Estimates from a network trained on simulations for materials that may not exist

[ML-r²SCAN] CeFeMn₃PdSi [No. 12]: absorption of a small sphere in water (700 to 1350 nm) = 4.6 μm²/μm³
[ML-r²SCAN] Al₂GeN₄Zn [No. 121]: minimum lattice thermal conductivity = 2.1 W/(m K)